# Values estimated by a neural network (not simulated directly)

With ML-r2SCAN with HSE06 band edges, we obtain for a film of Ti$_2$Ga on CdTe(001) (remark: this method failed a lab check) a Schottky barrier height for electrons of 0.42 eV.

Calculations on a film of NiAs on BP(110) with ML-r²SCAN yield a γ$_{int}$ of 1.61 J/m².

Calculations on the $\mathrm{Li_{Sn}}$ defect in O$_{20}$SeSn$_8$Te$_3$ (space group P-42$_1$c, No. 114) (under the most favorable growth conditions for the defect) with ML-r2SCAN with HSE06 band edges (remark: further charges may be stable) yield a formation energy with the Fermi level at midgap of 0.54 eV.

Calculations on Br$_{64}$Cd$_{33}$ (space group R-3, No. 148) with ML-r2SCAN+rVV10 yield a m$_e$* of 0.32 m_e.

Calculations on monolayer SnSe2 on Ti(10-10) with ML-r2SCAN+rVV10 yield a rigid work of separation of 7.43 J/m².

With ML-r2SCAN+rVV10, we obtain for CsLiAgCl3 (space group Cmcm) a m$_e$* of 0.49 m_e.

With ML-r²SCAN, we obtain for a film of Tb on CdSe(000-1) a γ$_{int}$ of -3.11 J/m².

Calculations on Ge$_2$MnTe$_8$Tl$_4$Zn (011) (space group Imm2, No. 44) (from the bulk band edges) with ML-r2SCAN+rVV10 yield an ionisation energy of 4.84 eV.

Calculations on HfZr2SnO8 (space group P2) with ML-r²SCAN yield an effective hole mass of 3.6 m_e.

With an ML model of a dielectric-dependent hybrid+SOC, we obtain for the junction between PbZr$_{0.25}$Ti$_{0.75}$O$_3$ and YInO$_3$ grown on PbZr$_{0.25}$Sn$_{0.75}$O$_3$(001) (remark: this method failed a lab check) a valence band discontinuity ΔE$_v$ (positive if higher in PbZr$_{0.25}$Ti$_{0.75}$O$_3$) of 0.87 eV.

With ML-r2SCAN+rVV10, we obtain for Y4Br9Cl3 (space group P1) (at 300 K) an isotopically pure lattice thermal conductivity of 0.41 W/mK.

Calculations on PtGe (space group P213) with ML-r²SCAN yield a predicted band gap of 0.00 eV.

With ML-r2SCAN+rVV10, we obtain for CsHoSe$_3$Zn (space group Cmcm, No. 63) (T/K = 300) an isotopically pure lattice thermal conductivity of 1.65 W/mK.

Calculations on non-crystalline As$_{40}$Hf$_{60}$ with ML-r2SCAN+rVV10 (remark: a learned potential made the glass) yield a density of 11.53 g/cm³.

Calculations on In on Si's site in Si3N4 (space group P31c) with an ML model of the study of a defect (r2SCAN, against HSE06's band edges, with one trapped carrier's self-interaction removed) (remark: further charges may be stable) yield a formation energy of the defect with the Fermi level at mid-gap, under growth conditions that favour it of 2.38 eV.

With ML-r²SCAN, we obtain for CuGa$_2$Pt$_9$ (space group P4/mmm, No. 123) a bulk elastic modulus of 244 GPa.

Calculations on rock-salt InTe(100) deposited on antifluorite K$_2$Te(111) with ML-r2SCAN+rVV10 with HSE06 band edges (remark: this method failed a lab check) yield a Schottky barrier height for electrons of 1.78 eV.

With ML-r²SCAN, we obtain for an amorphous SiO$_2$/HfO$_2$ gate stack with 75% Gd–25% Cs oxide dipole layer (remark: a learned potential made the glass; this method failed a lab check; the HfO2 is largely crystalline) a threshold-voltage change (ΔV$_{TH}$) of -0.795 V.

Calculations on monoclinic Nb$_2$Se$_3$(10-1) deposited on cubic SrO(100), coincidence cell 2 with ML-r2SCAN+rVV10 with HSE06 band edges (remark: this method failed a lab check) yield a Schottky barrier height for electrons of 3.76 eV.

Calculations on a film of YB$_{12}$ on AlN(000-1) with ML-r²SCAN yield a γ$_{int}$ of 1.93 J/m².

With ML-r2SCAN+rVV10, we obtain for Ba and Ag on each other's sites in BaAg2S2 (space group P-3m1) (charge: 0) an antisite pair formation energy (nearby sites) of 2.32 eV.

With ML-r2SCAN+rVV10 with HSE06 band edges, we obtain for As on Sr's site in SrGeS2 (space group Pm) (in the growth that favours it most) (remark: further charges may be stable) a formation energy with the Fermi level at midgap of 1.25 eV.

Calculations on Zn4MnO5 (space group P3m1) with ML-r2SCAN+U and PBEsol+U yield a static dielectric constant of 9.8.

Calculations on C$_2$Nd$_{16}$O$_{23}$ (space group P1, No. 1) with ML-HSE (remark: 4f levels left out) yield a predicted band gap of 4.35 eV.

Calculations on CaCuZn (space group I4/m, No. 87) with ML-r²SCAN yield a shear modulus of 18.5 GPa.

With ML-r2SCAN, quasi-harmonic to first order, we obtain for BMg$_2$N$_4$V (space group I-4, No. 82) a r²SCAN orientation-averaged coefficient of linear thermal expansion at room temperature of 4.2 ppm/°C.

With ML-r2SCAN+rVV10, we obtain for CaGeO$_6$SrTi (space group R3, No. 146) a predicted band gap of 3.35 eV.

Calculations on Ba2O(O2) (space group C2/m) with ML-r²SCAN yield a shear modulus of 31.5 GPa.

With ML-r²SCAN, we obtain for amorphous SiO2/HfO2 with an oxide layer of 75% Sc and 25% Na (remark: a learned potential made the glass; this method failed a lab check; the HfO2 is largely crystalline) a threshold-voltage change (ΔV$_{TH}$) of -0.622 V.

Calculations on Al4CdGa3GeAs9 (space group Pccm) with ML-r2SCAN+rVV10 yield a m$_e$* of 0.147 m_e.

With ML-r²SCAN, we obtain for Li$_3$Mn$_2$N$_2$ (space group Pmma, No. 51) a bulk elastic modulus of 71 GPa.

Calculations on Li4BeGeMo3S8 (space group Pc) with ML-DD-r2SCANH with spin-orbit coupling yield a predicted band gap of 1.89 eV.